Machine-learning estimates, not calculations

At the ML-r²SCAN+rVV10 level, cementite-type Cr3C(001)/fcc Th(100) shows a work of separation W_sep of 3.5 J m-2.

At the ML-r²SCAN+rVV10 level, Pt(111) on LiYF4(112) (scheelite structure) (remark: this method failed a lab check: a work of adhesion's change between two substrates) shows a work of separation W_sep of 0.5 J m-2.

According to ML-r²SCAN+rVV10, tetragonal WB(001)/tetragonal Ta4N5(001) has a work of separation W_sep of 3.4 J m-2.

At the ML-r²SCAN+rVV10 level, tetragonal TaO2(101)/rhombohedral CaMgC2O6(10-11) (remark: this method failed a lab check: work of separation) shows a work of separation W_sep of 1.1 J m-2.

According to ML-r²SCAN+rVV10, fcc Al(110)/trigonal SiO2(01-11) (remark: this method failed a lab check: work of separation) has a work of separation W_sep of 1.2 J m-2.

At the ML-r²SCAN+rVV10 level, bcc V(110)/tetragonal FeNi(101) shows a work of separation W_sep of 5 J m-2.

According to ML-r²SCAN+rVV10, hexagonal MoN(11-20)/tetragonal Pd4S(100) has a work of separation W_sep of 3.6 J m-2.

According to ML-r²SCAN+rVV10, L10 MnPt(110)/cubic CoSi2(111) has a work of separation W_sep of 3.4 J m-2.

According to ML-r²SCAN+rVV10, hexagonal WN(10-10)/cubic TaIr3(100) has a work of separation W_sep of 3.6 J m-2.

According to ML-r²SCAN+rVV10, tetragonal CuAl2(101)/tetragonal PdHg(111) has a work of separation W_sep of 3 J m-2.

According to ML-r²SCAN+rVV10, SiC(111)B (F-43m)/tetragonal RbAlF4(100) has a work of separation W_sep of 0.9 J m-2.

According to ML-r²SCAN+rVV10, trigonal TiSe2(0001)/monoclinic TaSb2(001) has a work of separation W_sep of 1.6 J m-2.

According to ML-r²SCAN+rVV10, cubic VN(100)/tetragonal Ti4O5(100) has a work of separation W_sep of 2.2 J m-2.

At the ML-r²SCAN+rVV10 level, tetragonal ZnGeP2(110)/orthorhombic MoO3(100) shows a work of separation W_sep of 0.5 J m-2.

At the ML-r²SCAN+rVV10 level, rock-salt InTe(110)/chalcopyrite CuInTe2(110) (remark: this method failed a lab check: work of separation) shows a work of separation W_sep of 0.7 J m-2.

According to ML-r²SCAN+rVV10, tetragonal Co2B(101)/orthorhombic NiSi(001) has a work of separation W_sep of 4.3 J m-2.

At the ML-r²SCAN+rVV10 level, tetragonal Hf3Ge(100)/olivine-type Ca2GeO4(010) (remark: this method failed a lab check: work of separation) shows a work of separation W_sep of 2.5 J m-2.

At the ML-r²SCAN+rVV10 level, CsCl-type TmTl(100)/cubic La(100) shows a work of separation W_sep of 2.4 J m-2.

At the ML-r²SCAN+rVV10 level, Pm-3m TmAu(110) on Fm-3m Pt(100) shows a work of separation W_sep of 4.6 J m-2.

At the ML-r²SCAN+rVV10 level, I4/m Nb4N5(100) on Cmcm TiSi2(010) shows a work of separation W_sep of 3.1 J m-2.

At the ML-r²SCAN+rVV10 level, tetragonal NbTe4(100)/perovskite Ti3AlC(100) shows a work of separation W_sep of 2 J m-2.

At the ML-r²SCAN+rVV10 level, tetragonal YPO4(100)/cubic ZrO2(111) shows a work of separation W_sep of 1.5 J m-2.

At the ML-r²SCAN+rVV10 level, Bi(0001) on tetragonal zirconia-type HfO2(101) (remark: this method failed a lab check: a work of adhesion's change between two substrates) shows a work of separation W_sep of 0.3 J m-2.

At the ML-r²SCAN+rVV10 level, cubic CaO(100)/tetragonal Ca4Sb2O(001) shows a work of separation W_sep of 0.8 J m-2.